Surrogate-model predictions

When antiperovskite Ti3InN (110) on cubic BeS (110) is calculated with estimated r2SCAN+rVV10 (remark: this method failed a lab check: work of separation), the work of separation is 1.76 J/m^2.
When orthorhombic Ru5Si3 (110) on hexagonal MnTe (0001) is calculated with estimated r2SCAN+rVV10 (remark: this method failed a lab check: work of separation), the work of separation is 1.96 J/m^2.
When P-421c Pd4S(100) on P3121 AlPO4(10-10) is calculated with estimated r2SCAN+rVV10 (remark: this method failed a lab check: work of separation), the work of separation is 0.98 J/m^2.
We ran estimated r2SCAN+rVV10 on bcc Cs (110) on antifluorite K2S (111) (remark: this method failed a lab check: work of separation) and found that its work of separation is 0.17 J/m^2.
We ran estimated r2SCAN+rVV10 on Pnma IrGe(011) on I41/a BaMoO4(101) (remark: this method failed a lab check: work of separation) and found that its work of separation is 0.64 J/m^2.
When Pm-3m Pd3Sn(110) on Pm-3m KZnF3(100) is calculated with estimated r2SCAN+rVV10 (remark: this method failed a lab check: work of separation), the work of separation is 1.01 J/m^2.
When trigonal SrMg2Sb2 (10-11) on trigonal AlPO4 (0001) is calculated with estimated r2SCAN+rVV10, the work of separation is 1.38 J/m^2.
When C15 YPt2 (111) on γ-AgI (111)A is calculated with estimated r2SCAN+rVV10 (remark: this method failed a lab check: work of separation), the work of separation is 1.62 J/m^2.
We ran estimated r2SCAN+rVV10 on Fm-3m La(111) on P63/mmc PtSn(10-10) and found that its work of separation is 2.68 J/m^2.
We ran estimated r2SCAN+rVV10 on C15 YNi2 (111) on tetragonal Ta2Si (112) and found that its work of separation is 4.44 J/m^2.
We ran estimated r2SCAN+rVV10 on R-3m Sr2NBr(10-14) on Pnma Sn2S3(101) and found that its work of separation is 0.51 J/m^2.
When Fm-3m Cu(110) on I41/a SrMoO4(101) is calculated with estimated r2SCAN+rVV10 (remark: this method failed a lab check: work of separation), the work of separation is 0.76 J/m^2.
When Pd(001) on C-ended Ti3AlC(001) (antiperovskite structure) is calculated with estimated r2SCAN+rVV10 (remark: this method has passed no lab check, and failed one on pairs that react), the work of separation is 4.08 J/m^2.
When Cu3Au-type PaIr3 (110) on cubic ScPt3 (100) is calculated with estimated r2SCAN+rVV10, the work of separation is 4.34 J/m^2.
When cubic ScAuSn (100) on tetragonal AgLaOS (001) is calculated with estimated r2SCAN+rVV10, the work of separation is 1.73 J/m^2.
We ran estimated r2SCAN+rVV10 on tetragonal V3B2 (100) on fcc Ag (111) and found that its work of separation is 2.81 J/m^2.
When Pm-3m YbIn(110) on Fm-3m TiC(100) is calculated with estimated r2SCAN+rVV10, the work of separation is 2.2 J/m^2.
When Pnma PbBr2(101) on Pmn21 Cu3AsS4(110) is calculated with estimated r2SCAN+rVV10, the work of separation is 0.29 J/m^2.
We ran estimated r2SCAN+rVV10 on tetragonal Y2Ge2O7 (100) on orthorhombic SrZnO2 (101) and found that its work of separation is 1.34 J/m^2.
We ran estimated r2SCAN+rVV10 on δ-NbN (100) on cubic ScSe (100) and found that its work of separation is 1.08 J/m^2.
We ran estimated r2SCAN+rVV10 on Fm-3m MgO(100) on P63/mmc LaSeF(10-10) and found that its work of separation is 0.49 J/m^2.
When tetragonal Mo2B (101) on D022 NbGa3 (112) is calculated with estimated r2SCAN+rVV10, the work of separation is 3.77 J/m^2.
We ran estimated r2SCAN+rVV10 on orthorhombic SrSn (010) on trigonal BeF2 (10-10) (remark: this method failed a lab check: work of separation) and found that its work of separation is 1.09 J/m^2.
When orthorhombic IrSi (011) on orthorhombic Y4C5 (110) is calculated with estimated r2SCAN+rVV10, the work of separation is 2.37 J/m^2.